Sc2VO4(AsO4) (I-4m2) was studied in ML-r²SCAN, where its rigidity modulus equals 64 GPa.

Ba2ZnO4 (P2/c) was studied in ML-r²SCAN, where its effective mass of electrons equals 1.22 mₑ.

Within ML-r²SCAN, tetragonal Au₄FeCu (P4/mmm) is found to have a bare plasma frequency ω_pl of 6.32 eV.

La₂₆.₈Si₈.₈Al₂.₇O₆₁.₈ glass was studied in ML-r2SCAN with HSE06's shift (remark: a learned potential made the glass; this method failed a lab check), where its estimated optical gap E_opt from Tauc extrapolation equals 5.54 eV.

Im-3m Mo(110) on P63mc CdS(10-10) was studied in ML-r2SCAN+rVV10 with HSE06 band edges (remark: this method failed a lab check), where its φ_Bn equals 0.14 eV.

rhombohedral Na₂Mn(HfO₃)₂ (R-3) was studied in ML-r²SCAN, where its effective mass of electrons equals 0.71 mₑ.

O vacancy in BaMg(GeO3)F2 (P63/m) was studied in ML-HSE06 (remark: further charges may be stable), where its charge-state transition level (0/1-) referenced to the VBM equals 6.13 eV.

monoclinic Cs₂Cd₇SnSe₁₀ (C2/c) was studied in ML-r2SCAN+rVV10, where its heat of formation equals -0.80 eV atom⁻¹.

Within ML-r²SCAN, W and In on each other's sites in In2WO6 (P2/c) (charge: 0) is found to have an energy cost of swapping two nearby atoms of 1.97 eV.

monoclinic Zr₂Nb₂C₃ (C2/m) was studied in ML-GGA-PBEsol, where its room-temperature resistivity equals 21.3 micro-ohm cm.

Within ML-r²SCAN, tetragonal MgGa₂SiP₄ (I-4) (temperature: 300) is found to have an isotope-pure κ_ph at T = 300 K, averaged over directions (BTE, r2SCAN) of 30.9 W/m·K.

trigonal Nb₆Ge₃W₃N₁₄ (P-31m) was studied in ML-r²SCAN, where its heat of formation equals -0.77 eV atom⁻¹.